A fitted model's guesses for known or invented materials.

When Ta4MnC5 (space group R-3m) is calculated with ML-r²SCAN, the estimated band-gap energy is 0.0 eV.
We ran ML-r²SCAN on LaO(VO3) (space group Pcca) and found that its estimated band-gap energy is 3.5 eV.